{"formula": "a-Ge0.37Si0.34B0.29O1.855", "xc": "ML-r2SCAN with HSE06's shift", "remark": "a learned potential made the glass; this method failed a lab check", "predicted optical gap E_opt from Tauc extrapolation [eV]": 5.89}
{"formula": "Ba1 Pt1 Te3 Zn1", "sg": "Pmc2_1, no. 26", "xc": "ML-HSE06", "predicted band gap E_g [eV]": 0.84}
{"formula": "Al2 O6 Sn1 Th1", "sg": "I4/mmm, no. 139", "xc": "ML-r2SCAN", "remark": "without LO-TO splitting", "ω_max(Γ) [cm^-1]": 809}
{"formula": "Ag1 La1 Zn3", "sg": "Cmcm, no. 63", "case": "(001) surface", "xc": "an ML model of the study of adsorption in HSE06 (starting from r2SCAN's structures)", "HSE06 adsorption energy of H [eV]": -0.46}
{"formula": "two-layer RuVS4 slab", "xc": "ML-r2SCAN+rVV10", "remark": "this method failed a lab check", "W_sep [J/m^2]": 0.378}
{"formula": "Ca11 Ga2 In1 Pd4 Sn2", "sg": "R-3m, no. 166", "xc": "ML-r2SCAN", "compression modulus [GPa]": 42.2}
{"formula": "Cu6Zn3As4S12", "sg": "R3, no. 146", "case": "zinc-site potassium, at the chemical potential limit most favorable to the defect", "xc": "ML-r2SCAN with HSE06 band edges", "remark": "further charges may be stable", "formation energy with the Fermi level at midgap [eV]": 1.42}
{"formula": "a-Ge0.08As0.08Sb0.15S0.69", "xc": "an ML model of a learned potential", "mass density (ρ) [g/cm3]": 3.11}
{"formula": "Ni1 Pt2 Sc4 Zn1", "sg": "R-3m, no. 166", "case": "(01-12) surface", "xc": "ML-r2SCAN", "γ_surf [J/m^2]": 1.45}
{"formula": "Se2 Tl5", "sg": "C2/c, no. 15", "xc": "ML-r2SCAN", "shear modulus [GPa]": 6.8}
{"formula": "C6H15N3OV2", "sg": "P2_1/c, no. 14", "xc": "ML-r2SCAN+rVV10", "compression modulus [GPa]": 14.3}
{"formula": "Dy1 P2 Sc1", "sg": "R-3m, no. 166", "xc": "ML-r2SCAN", "intrinsic resistivity at 300 K [μΩ-cm]": 21.1}
{"formula": "Hf1 N2 Zn1", "sg": "P3m1, no. 156", "case": "Vac(N) defect", "xc": "ML-DD-RSH-CAM", "remark": "further charges may be stable", "(+1/0) charge transition level above the VBM [eV]": 3.07}
{"formula": "Y2Au3Ga4Al", "sg": "P-4m2", "case": "(114) surface", "xc": "an ML model of the study of adsorption in HSE06+D4 (starting from r2SCAN's structures)", "HSE06-D4 E_ad of H [eV]": -0.42}
{"formula": "As6 Ba5 Sn2", "sg": "Pbam, no. 55", "case": "Ba(i) diffusion, ion charge: 2, path: the easiest", "xc": "ML-HSE06 on a learned potential's paths", "diffusion energy barrier [eV]": 0.75}
{"formula": "NaMgAl3N4", "sg": "I41/a", "case": "(112) surface", "xc": "ML-r2SCAN", "γ_surf [J/m^2]": 1.86}